Estimates, from a fitted model

RT ML-estimated Vickers hardness H_V of AsCuHgS$_3$: 1.47 GPa
RT ML-estimated Vickers hardness H_V of AgFeNiSn: 1.56 GPa